At the ML model of the study of adsorption in HSE06+D4 (starting from r2SCAN's structures) level, the (21-30) surface of UIr3 [P63/mmc] shows a HSE06+D4 adsorption energy of sulfur of -2.75 eV.

According to ML-RPBE, AuNiGe (110) [Pm3̄n, cubic] has a RPBE-calculated hydrogen adsorption energy ΔE_H* of -0.05 eV.

According to ML-RPBE, Tc₄GeSi (0001) [P3̄m1, trigonal] has a RPBE-calculated hydrogen adsorption energy ΔE_H* of -0.37 eV.

At the ML-RPBE level, Ba₄Zn₃Ga (102̄) [P1, triclinic] shows a RPBE-calculated nitrogen adsorption energy ΔE_N* of -0.69 eV.